These calculated values have been blurred a little, so none is exact

Mg on Hf's site next to Sn on Hf's site in monoclinic HfO2 (space group P21/c) was studied in approximate HSE06 (remark: the host may rearrange around Mg_Hf–Sn_Hf(+1); a lower state of Mg_Hf–Sn_Hf(+1) may be missing), where its (0/+1) CTL above the VBM equals 0.12 eV.
Within approximate HSE06, C on O's site next to Ti on Al's site in α-Al2O3 (space group R-3c) is found to have a (-2/-1) CTL above the VBM of 6.22 eV.